Estimates, from a fitted model

Columns: ML-estimated shear modulus [GPa]; ML-estimated Debye characteristic temperature [K]; ML-estimated melting temperature [K]; ML-estimated highest zone-centre phonon frequency [cm⁻¹]
N3Si0.5Ge0.5C2 = 37.5, 506, 970, 1925
H2Ni = 60, 589, 900, 1176
SrMg(CO3)2 = 40.4, 492, 1300, 1472
La2BNi9 = 61, 362, 1600, 429
Al0.8Co5.98Mn0.34W0.88 (space group No. 221) = 105, 461, 1600, 315
Cd3Sb1.99Te0.01 = 12.8, 147, 750, 153
Ti2InC0.4N0.6 (space group No. 194) = 94, 490, 2100, 639
CaYb2Al2O7 = 98, 562, 2200, 779
Nd2B2SiO8 = 76, 558, 1700, 1241
Ag0.85Ni0.15 (space group No. 225) = 34.8, 245, 1100, 200
Mg6Ti3H10O17 = 52, 620, 1200, 2533
Fe2.59Co1.41 = 82, 472, 1700, 300
LaB2N2 = 96, 566, 2200, 1504
GeNO4PtYb = 52, 343, 1600, 964
Tl(YB)2 = 58, 340, 1700, 601
CaMg(TiO3)2 (space group No. 148) = 86, 637, 2000, 762
ReNO5 = 11.0, 202, 520, 1466
Ba0.85LaCuPb0.15S3 = 30.1, 262, 1500, 298
Sc4N60 = 5.4, 219, 270, 2639
Bi0.3Mg0.7 = 19.9, 221, 910, 234
Dy2BaNd2O7 = 66, 387, 2400, 633
MgSnAs2 (space group No. 122) = 23.5, 265, 1000, 301
TbRh2Al2 = 43.6, 281, 1800, 368
Ir0.5Sn0.5O2 = 92, 463, 1700, 781
YbCsSe2O6 = 18.7, 235, 1200, 882
ZnAgS2F15 = 6.6, 192, 340, 1011
Nd2SiO5 = 56, 418, 2200, 954
K0.4N0.6 = 12.1, 290, 650, 1956
Mn3Al2Te3O12 = 43.4, 391, 1300, 828
Cs3HoV2O8 = 24.0, 266, 1600, 921
CuPbF4 = 23.0, 259, 1000, 528
YZr2Al2 = 52, 350, 1700, 325